Estimates, from a fitted model

# ML-estimated enthalpy of formation [eV/atom]; ML-estimated thermal conductivity [W/(m K)]; ML-estimated Debye temperature θ_D [kelvin]
Ba3SnI2 -1.5 0.86 143
MnCe2O3 -3.2 3.69 364
PVO -1.7 5.9 591
Cs2TeO4 -1.7 1.21 172
ClF -0.50 1.77 167
MnLiH3 -0.25 5.9 580
BaLiN -0.57 2.05 239
Pb3F5 -2.2 1.14 190
Bi0.92Se0.08 -0.03 4.95 118
MgSe2 -1.0 2.87 300
NbCo2Pb 0.00 13.5 248
CeTi2Fe3S9 -1.2 1.43 346
Li3Sn -0.40 19.2 340
NaRbO -1.3 1.65 264
Mo3O8 -1.9 5.8 363
Fe3H2 -0.01 21.1 543
Rb2NaLaCl6 [Fm-3m] -2.4 0.80 189
Rb2NaGdCl6 -2.4 0.97 200
NiFeBa2 0.04 2.52 120
Cu3MnBa2O7 -1.8 2.01 329
W3TiO8 -2.3 5.6 482
Ce2B5F21 -3.5 2.31 335
Sn2Pr2Se7 -1.2 0.72 212
Pd3MgO4 [Pm-3n] -1.2 11.3 417
GeBr -0.46 1.24 148
Mo2As -0.18 12.6 373
Fe2La 0.00 8.1 223
MoYN3 -1.0 7.7 421
HoFe0.8Pd0.2Ga2 -0.58 4.71 304
AlPr4KTe2Se6 -1.8 0.64 199
AgSe2 -0.08 5.9 186
Cs5SbS3I2 [Pnnm] -1.3 0.360 113